# Machine-learning estimates for possibly hypothetical materials (not first-principles results)

At the ML-DFT-r2SCAN level, Ti–Si–Y–O glass (18.3 at.% Ti, 11.9 at.% Si, 3.7 at.% Y and 66 at.% O) (remark: a learned potential made the glass) shows a formation energy of -3.03 eV/atom.